To the reader: each result here is what a machine-learned model estimates the named functional would give, not a calculation or measurement. Some random noise has been added.

In the case of the Cu interstitial at the interface that Si(001) forms with amorphous Lu0.8Ti0.2O1.6 (remark: an idealized interface; a learned potential made the glass), the best-site segregation energy from ML-estimated r2SCAN is -0.6 eV.
At the ML-estimated r2SCAN level, the best-site segregation energy for the Hf interstitial at an interface site in the GdSi2/Si(110) stack (remark: an idealized interface) is -2.46 eV.
For the Ti3Rh5/Si(111) interface with Sb on a host lattice site (remark: an idealized interface), the segregation energy at the ML-estimated r2SCAN level of theory is about -0.8 eV.
The ML-estimated r2SCAN result for the interface segregation energy of an interstitial Au atom at the VGe2/Si(110) interface (remark: an idealized interface) is about -2.6 eV.
With ML-estimated r2SCAN, the interface segregation energy (referenced to the dopant inside the semiconductor, negative if the best interface site attracts it) for Ca on Si(110) with Hf at an interstitial site at the interface (remark: an idealized interface) is -2.2 eV.
Evaluating the segregation energy (minimum dopant energy over interface sites minus its energy within the semiconductor) for the Sn-on-Ge substitution placed at the Bi-on-Ge(111) interface (remark: an idealized interface) with ML-estimated r2SCAN gives about 0.02 eV.
